Surrogate-model predictions

orthorhombic CaTi2O4(001)/B2 TiRe(100) was studied in ML-r²SCAN+rVV10, where its ideal work of separation equals 2.85 J/m². Within ML-r²SCAN+rVV10, I4/m Zr5Te4(100) on Fd-3m NdMg2(110) is found to have an ideal work of separation of 1.2 J/m². monoclinic Zn3Mo2O9(10-2)/orthorhombic Ba2ZnSb2(010) was studied in ML-r²SCAN+rVV10, where its ideal work of separation equals 0.86 J/m². Within ML-r²SCAN+rVV10, P63/mmc Nb2GaC(0001) on P21/m V2O5(001) (remark: this method failed a lab check: work of separation) is found to have an ideal work of separation of 3.97 J/m². Within ML-r²SCAN+rVV10, P-6m2 TaN(10-10) on Pbam PbZrO3(011) (remark: this method failed a lab check: work of separation) is found to have an ideal work of separation of 1.08 J/m². Within ML-r²SCAN+rVV10, tetragonal ZnGa2Se4(100)/tetragonal TmOI(001) is found to have an ideal work of separation of 0.15 J/m². Within ML-r²SCAN+rVV10, hexagonal NiAs(10-10)/tetragonal TiH2(112) is found to have an ideal work of separation of 1.8 J/m². Within ML-r²SCAN+rVV10, palmierite-type Ba3V2O8(0001)/hexagonal MoSe2(0001) is found to have an ideal work of separation of 0.3 J/m².